Properties predicted by machine learning for materials that may not exist (not simulated directly)

Bi–Zn–O glass (34.4 at.% Bi, 7 at.% Zn and 58.6 at.% O) was studied in ML-r2SCAN+rVV10 (remark: a learned potential made the glass), where its density equals 8.08 g/cm³.